{"formula": "YAgSn2Te2Se2", "sg": "R3m", "xc": "ML-HSE06", "predicted band gap [eV]": 1.1}
{"formula": "InO(OH)", "sg": "P213", "xc": "ML-GW (G0W0@r²SCAN)", "predicted band gap [eV]": 4.0}
{"formula": "IrPt7Br10Cl3", "sg": "C2/c", "xc": "ML-HSE06", "predicted band gap [eV]": 2.2}
{"formula": "α-NaFeO2-type KBiS2", "xc": "ML-HSE06", "predicted band gap [eV]": 2.2}
{"formula": "LaZn2F8", "sg": "C2", "xc": "ML-HSE06", "predicted band gap [eV]": 0.3}
{"formula": "K3TlF6", "sg": "R-3", "xc": "ML-HSE06", "predicted band gap [eV]": 5.8}
{"formula": "AgCdBeBS4", "sg": "I-4", "xc": "an ML model of an optimally tuned hybrid with spin-orbit coupling", "predicted band gap [eV]": 3.7}
{"formula": "LiMn4ZnGaGe", "sg": "P-42m", "xc": "ML-HSE06", "predicted band gap [eV]": 0.0}
{"formula": "Mn2VS3", "sg": "Pmmn", "xc": "ML-HSE06", "predicted band gap [eV]": 2.1}
{"formula": "B6H18Cl2N18O4Cd", "sg": "P3", "xc": "ML-HSE06", "predicted band gap [eV]": 5.8}
{"formula": "Zr7TiMo4O16(PO4)8", "sg": "P1", "xc": "ML-DD-r²SCANH with spin-orbit coupling", "predicted band gap [eV]": 6.3}
{"formula": "K3Ac2BiS6", "sg": "C2/m", "xc": "ML-HSE06", "predicted band gap [eV]": 3.7}
{"formula": "SrGa2C2", "sg": "P63/mmc", "xc": "ML-HSE06", "predicted band gap [eV]": 0.8}
{"formula": "SnSiSe4", "sg": "I-42m", "xc": "ML-HSE06", "predicted band gap [eV]": 1.4}
{"formula": "Ta5S8", "sg": "P63/mmc", "xc": "ML-HSE06", "predicted band gap [eV]": 0.0}
{"formula": "Cu3Ca(OH)6Cl2", "sg": "R-3m", "xc": "ML-HSE06", "predicted band gap [eV]": 4.0}